Estimated by a model fitted to DFT

crystal, functional, remark, work of separation [J m-2]
P63/mmc WB2(0001) on Pm-3m AuZn(111), surrogate r2SCAN+rVV10, -, 3.32
HfPdSn(110) on top of TbPO4(100), surrogate r2SCAN+rVV10, -, 1.63
ScGe2(010) on top of tetragonal BaTiO3(110), surrogate r2SCAN+rVV10, this method failed a lab check: work of separation, 1.52
YCu5(10-10) on top of B6O(01-12), surrogate r2SCAN+rVV10, this method failed a lab check: work of separation, 3.56
F-43m ScNiSb(110) on Fm-3m CaF2(110), surrogate r2SCAN+rVV10, -, 0.81
Cu6Sn5(001) on top of CuMnAs(001), surrogate r2SCAN+rVV10, -, 2.56
P6/mmm LaCu2(0001) on Fm-3m SrCl2(111), surrogate r2SCAN+rVV10, this method failed a lab check: work of separation, 0.36
CuAu(110) on top of NiCl2(0001), surrogate r2SCAN+rVV10, this method failed a lab check: work of separation, 0.36
I-4 Zr3Te(110) on P6/mmm SrPd5(10-10), surrogate r2SCAN+rVV10, -, 5.07
TaTe4(100) on top of RhTe(10-10), surrogate r2SCAN+rVV10, -, 0.35
R-3m NaTmS2(0001) on R-3m YOF(0001), surrogate r2SCAN+rVV10, -, 0.4
YCuS2(001) on top of BaF2(111), surrogate r2SCAN+rVV10, -, 0.35
TiSi2(001) [Fddd] on top of NbGe2(0001), surrogate r2SCAN+rVV10, -, 4.33
CsPbF3(100) on top of SrO2(001), surrogate r2SCAN+rVV10, -, 0.55
MgB4(100) on top of AlF3(10-11), surrogate r2SCAN+rVV10, -, 0.76
P21/m HfTe3(001) on I4/m CsAgO(110), surrogate r2SCAN+rVV10, this method failed a lab check: work of separation, 0.38
MgTe2(100) on top of KAlF4(001), surrogate r2SCAN+rVV10, -, 0.17
CuPd(110)/Li3PO4(110) (lithiophosphate type), surrogate r2SCAN+rVV10, this method failed a lab check: a work of adhesion's change between two substrates, 0.61
CrB(021) on top of Bi(01-12), surrogate r2SCAN+rVV10, -, 3.12
Ag(100) on top of Zr(10-11), surrogate r2SCAN+rVV10, -, 2.85
Ag(001)/LaOCl(001) (matlockite type), surrogate r2SCAN+rVV10, this method failed a lab check: a work of adhesion's change between two substrates, 0.46
Bi(01-12) on top of Ta3AlC2(0001), surrogate r2SCAN+rVV10, -, 2.85
Ir(111) on TiAl-ended Ti3AlN(001) (antiperovskite structure), surrogate r2SCAN+rVV10, "this method has passed no lab check, and failed one on pairs that react", 5.02
Ta2N(10-10) on top of Ti(10-11), surrogate r2SCAN+rVV10, -, 4.9
Pd(111) on top of KNO3(11-20), surrogate r2SCAN+rVV10, this method failed a lab check: work of separation, 0.57
BeSe(111)A on top of hexagonal BN(0001), surrogate r2SCAN+rVV10, -, 0.36
Fd-3m MgIn2S4(100) on F-43m ZnSe(100), surrogate r2SCAN+rVV10, -, 1.47
WB2(0001) on top of LiCl(100), surrogate r2SCAN+rVV10, this method failed a lab check: work of separation, 0.57
rock-salt NbN(100) on top of YB2(10-11), surrogate r2SCAN+rVV10, -, 2.34
ZrS(001) on top of CoPt(100), surrogate r2SCAN+rVV10, -, 2.66
Rh(001)/MgB-terminated MgB2(10−14) (aluminium diboride type), surrogate r2SCAN+rVV10, "this method has passed no lab check, and failed one on pairs that react", 4.09
Hf(0001)/N-terminated Ti3AlN(111) (antiperovskite type), surrogate r2SCAN+rVV10, "this method has passed no lab check, and failed one on pairs that react", 4.19